The (110) face of orthorhombic CA2 in Pmn21 was studied in an ML model of the study of adsorption in HSE06+D4 (starting from r2SCAN's structures), where its adsorption energy of NH3 by HSE06+D4 equals -1.57 eV.

Within ML-RPBE, the (001) face of triclinic GaSnTaO6 in P-1 is found to have an adsorption energy of OH by RPBE of 1.72 eV.